Machine-learning estimates for real and hypothetical materials (not simulated directly)

ML-r²SCAN with HSE06 band edges run on TaV2/AlGaN2(10-10) Schottky contact (remark: this method failed a lab check) finished: Schottky barrier height for electrons = 1.5 eV
ML-DD-RSH-CAM run on lithium niobite (P6_3/mmc), H interstitial defect (remark: further charges may be stable) finished: ε(+/0) − Ev = 1.8 eV
ML-r2SCAN meta-GGA run on Na12Sr8Ca4In9Sn3 (I4mm) finished: intraband plasma frequency = 1.9 eV
ML-r2SCAN meta-GGA run on Ga2MgO6Ti (P-1) finished: r2SCAN-BTE orientationally averaged lattice thermal conductivity at 300 K in the isotopically pure limit = 9 W m-1 K-1
ML-r²SCAN, quasi-harmonic to first order run on Nb4NiSi (I422) finished: r2SCAN-calculated average linear thermal expansivity at T = 300 K = 7 10⁻⁶/K
ML-r2SCAN meta-GGA run on Pd5Sc4Y (P4/mmm) finished: intraband plasma frequency = 5.6 eV
ML-HSE06 + SOC run on junction between InGaAs (In fraction 0.8125) and AlGaSb (Al fraction 0.3125) grown on GaAs(001) (remark: this method failed a lab check) finished: valence band offset ΔEv (positive if lower in Al0.3125Ga0.6875Sb) = -0.7 eV
ML-r²SCAN+rVV10 run on Ag2Cs2KMoSe10Y3 (P-1) finished: ΔEf = -1.4 eV/atom
ML-r2SCAN meta-GGA run on Se4Ta (P-6) finished: intraband plasma frequency = 2.4 eV
ML-r2SCAN meta-GGA run on amorphous SiO2/HfO2 with a dipole layer of Te oxide (remark: a learned potential made the glass; this method failed a lab check; the HfO2 is largely crystalline) finished: threshold voltage shift = -0.91 V
ML-r2SCAN meta-GGA run on InN2Ti (P4/mmm), (1 1 0) face finished: surface energy σ = 0.5 J m-2
ML-r2SCAN meta-GGA run on CaRh3Zr2 (P4/mmm) finished: estimated Eg = 0.0 eV